Neural-network predictions for possibly hypothetical materials:

| Formula | Symmetry | Method | Formation energy from the elements [eV per atom] |
|---|---|---|---|
| Rb2KHfOF5 | I4mm | ML-DFT-r2SCAN | -3.40 |
| BaRu2Sb3 (barium ruthenium antimonide) | Cmcm, no. 63 | ML-DFT-r2SCAN | -0.47 |